Estimated by a model fitted to DFT

film of tetragonal TiAl(001) on rhombohedral ZnSnF6(01-12) | ML-predicted r2SCAN+rVV10 (remark: this method failed a lab check: work of separation) | work of separation: 3.46 J/m²
film of hexagonal Ta5N6(10-10) on cubic Nb3Ge(100) | ML-predicted r2SCAN+rVV10 | work of separation: 4.7 J/m²